Machine-learning estimates, not calculations

hexagonal MoC(10-10) on a monoclinic CuAl(001) substrate / surrogate r2SCAN+rVV10 / work of separation: 3.71 J/m²
hexagonal YB2(10-10) on a hexagonal ZnO(0001)A substrate / surrogate r2SCAN+rVV10 (remark: this method failed a lab check: work of separation) / work of separation: 3.8 J/m²